Surrogate-model predictions

Sr (001) on an YB$_{2}$ (10$\bar{1}$1) (aluminium diboride type) substrate | ML-predicted r2SCAN+rVV10 (remark: this method has passed no lab check, and failed one on pairs that react) | work of separation 1.3 J/m²
Bi$_{3}$Se$_{4}$ (0001) grown on BP (100) | ML-predicted r2SCAN+rVV10 (remark: this method failed a lab check: work of separation) | work of separation 1.1 J/m²
YOF (0001) grown on MgSb$_{2}$O$_{6}$ (001) | ML-predicted r2SCAN+rVV10 | work of separation 1 J/m²
TiW (110) [bcc (110)] grown on As$_{2}$Se$_{3}$ (010) | ML-predicted r2SCAN+rVV10 (remark: this method failed a lab check: work of separation) | work of separation 2.7 J/m²